* cubic MgAg(111)/cubic BP(111)B interface: ML-r2SCAN+rVV10 with HSE06 band edges (remark: this method failed a lab check) n-type barrier height 1.19 eV
* tetragonal Y₂BiO₂(001)/PbFCl-type NdSF(001) interface: ML-r2SCAN+rVV10 with HSE06 band edges (remark: this method failed a lab check; 4f levels left out) n-type barrier height -0.39 eV
* cubic Ni₃Ge(110)/trigonal Mg₄Ta₂O₉(0001) interface: ML-r2SCAN+rVV10 with HSE06 band edges (remark: this method failed a lab check) n-type barrier height 2.12 eV
* rock-salt ErAs(100)/half-Heusler LiZnN(110) interface: ML-r2SCAN+rVV10 with HSE06 band edges (remark: this method failed a lab check; 4f levels left out) n-type barrier height 0.56 eV
* Pmmn CuTe(001) on F-43m ZnS(111)A: ML-r2SCAN+rVV10 with HSE06 band edges (remark: this method failed a lab check) n-type barrier height 2.67 eV
* I4/mmm WSi2(101) on P42/n Ag4SiO4(101): ML-r2SCAN+rVV10 with HSE06 band edges (remark: this method failed a lab check) n-type barrier height 0.39 eV
* tetragonal W₂B(001)/chalcopyrite MgGeAs₂(100) interface: ML-r2SCAN+rVV10 with HSE06 band edges (remark: this method failed a lab check) n-type barrier height 0.95 eV
* trigonal PtSe₂(0001)/orthorhombic As₂O₅(101) interface: ML-r2SCAN+rVV10 with HSE06 band edges (remark: this method failed a lab check) n-type barrier height 0.77 eV
* Fm-3m Cu(110) on Cmce LaOS(110): ML-r2SCAN+rVV10 with HSE06 band edges (remark: this method failed a lab check) n-type barrier height 1.63 eV
* Fm-3m Co(110) on Pbcm PbO(100): ML-r2SCAN+rVV10 with HSE06 band edges (remark: this method failed a lab check) n-type barrier height 0.58 eV
* monoclinic NbAs₂(101̄)/rock-salt MgO(100) interface: ML-r2SCAN+rVV10 with HSE06 band edges (remark: this method failed a lab check) n-type barrier height 4.97 eV
* I-4 Zr3Te(101) on I-42d CuInTe2(110): ML-r2SCAN+rVV10 with HSE06 band edges (remark: this method failed a lab check) n-type barrier height 0.29 eV
* cubic MgPd(111)/cubic SrTiO₃(110) interface: ML-r2SCAN+rVV10 with HSE06 band edges (remark: this method failed a lab check) n-type barrier height 0.12 eV
* Pnma Ni2Ge(001) on C2/c ZrMo2O8(20-1): ML-r2SCAN+rVV10 with HSE06 band edges (remark: this method failed a lab check) n-type barrier height 0.48 eV
* bcc V(110)/perovskite CaSnO₃(010) interface: ML-r2SCAN+rVV10 with HSE06 band edges (remark: this method failed a lab check) n-type barrier height 0.34 eV
* delafossite PtCoO₂(0001)/cubic Gd₂O₃(110) interface, fit 2: ML-r2SCAN+rVV10 with HSE06 band edges (remark: this method failed a lab check; 4f levels left out) n-type barrier height 2.35 eV